Machine-learning estimates, not calculations

Nb (space group Im-3m), diffusion of Nb-site Ru via Nb vacancies, bcc by ML-r2SCAN meta-GGA → migration barrier 1.66 eV
Al2O3 (space group C2/m), diffusion of interstitial Mo, θ-phase, +6 charge state by ML-predicted r2SCAN meta-GGA → migration barrier 2.31 eV
Ir (space group Fm-3m), Au migration by the vacancy mechanism, fcc, on Ir's site, paired with a vacancy of Ir by surrogate r2SCAN meta-GGA → migration barrier 2.46 eV
MgO (space group Fm-3m), diffusion of Mg-site Cu via Mg vacancies, rock-salt, -1 charge state by ML-r2SCAN meta-GGA → migration barrier 2.19 eV
La2O3 (space group P-3m1), diffusion of O-site As via O vacancies, hexagonal, -1 charge state by surrogate HSE06 hybrid DFT → migration barrier 2.96 eV
ZnS (space group F-43m), Mo migration by the interstitial mechanism, zinc-blende, charge +4 by estimated r2SCAN meta-GGA → migration barrier 1.5 eV
GaP (space group F-43m), diffusion of interstitial vanadium, zinc-blende, +1 charge state by ML-r2SCAN meta-GGA → migration barrier 1.06 eV
SiGe (space group F-43m), diffusion of interstitial Cd, ordered zinc-blende, neutral by ML-estimated r2SCAN meta-GGA → migration barrier 1.04 eV
CaF2 (space group Fm-3m), diffusion of interstitial Ta, fluorite-type, +1 charge state by ML-predicted HSE06 hybrid DFT → migration barrier 1.76 eV
ZrO2 (space group P21/c), diffusion of interstitial Nb, monoclinic, +5 charge state by estimated HSE06 hybrid DFT → migration barrier 2.12 eV
YOF (space group R-3m), diffusion of interstitial Br, rhombohedral, +1 charge state by ML-r2SCAN meta-GGA → migration barrier 1.21 eV
InGaAs2 (space group P-4m2), Fe migration by the interstitial mechanism, ordered zinc-blende, charge +3 by surrogate r2SCAN meta-GGA → migration barrier 0.84 eV
BAs (space group F-43m), diffusion of interstitial H, zinc-blende, +1 charge state by estimated HSE06 hybrid DFT → migration barrier 0.65 eV
TiO2 (space group P42/mnm), Mn migration by the interstitial mechanism, rutile, charge +3 by surrogate HSE06 hybrid DFT → migration barrier 1.12 eV
ZnSe (space group F-43m), Br migration by the interstitial mechanism, zinc-blende, charge -1 by estimated HSE06 hybrid DFT → migration barrier 0.97 eV
BN (space group F-43m), diffusion of interstitial Au, zinc-blende, -1 charge state by ML-predicted HSE06 hybrid DFT → migration barrier 2.29 eV
SiC (space group P63mc), Au migration by the vacancy mechanism, 4H, on Si's site, paired with a vacancy of Si, charge +1 by surrogate HSE06 hybrid DFT → migration barrier 4.49 eV
In2O3 (space group Ia-3), B migration by the interstitial mechanism, bixbyite, charge -1 by ML-r2SCAN meta-GGA → migration barrier 1.92 eV
AlN (space group P63mc), diffusion of Al-site As via Al vacancies, wurtzite, -1 charge state by ML-predicted r2SCAN meta-GGA → migration barrier 2.87 eV
Y2O3 (space group Ia-3), I migration by the vacancy mechanism, bixbyite, on O's site, paired with a vacancy of O, charge +1 by estimated r2SCAN meta-GGA → migration barrier 2.88 eV
GeO2 (space group P42/mnm), diffusion of interstitial C, rutile, -2 charge state by estimated r2SCAN meta-GGA → migration barrier 1.71 eV
LiTaO3 (space group R3c), diffusion of interstitial Pd, rhombohedral, +2 charge state by ML-HSE06 hybrid DFT → migration barrier 1.96 eV
AlAs (space group F-43m), diffusion of interstitial P, zinc-blende, -1 charge state by ML-estimated r2SCAN meta-GGA → migration barrier 0.92 eV
WSe2 (space group P63/mmc), diffusion of interstitial F, bulk 2H, +1 charge state by ML-predicted HSE06 hybrid DFT → migration barrier 1.66 eV
YF3 (space group Pnma), W migration by the interstitial mechanism, orthorhombic, charge +4 by ML-HSE06 hybrid DFT → migration barrier 2.16 eV
C (space group Fd-3m), diffusion of C-site S via C vacancies, diamond-cubic, -1 charge state by ML-estimated r2SCAN meta-GGA → migration barrier 7.28 eV
CdTe (space group F-43m), Ti migration by the interstitial mechanism, zinc-blende, charge 0 by ML-estimated r2SCAN meta-GGA → migration barrier 0.86 eV
GaN (space group P63mc), diffusion of N-site Cl via N vacancies, wurtzite, +3 charge state by ML-estimated r2SCAN meta-GGA → migration barrier 3.93 eV
GaSb (space group F-43m), diffusion of interstitial Mn, zinc-blende, +1 charge state by ML-HSE06 hybrid DFT → migration barrier 0.43 eV
HfO2 (space group Pca21), Mn migration by the interstitial mechanism, polar orthorhombic, charge +2 by ML-r2SCAN meta-GGA → migration barrier 2.76 eV
SnO2 (space group P42/mnm), diffusion of interstitial Cu, rutile, +3 charge state by ML-estimated HSE06 hybrid DFT → migration barrier 0.56 eV
Si2N2O (space group Cmc21), diffusion of interstitial Bi, orthorhombic, +1 charge state by surrogate r2SCAN meta-GGA → migration barrier 0.99 eV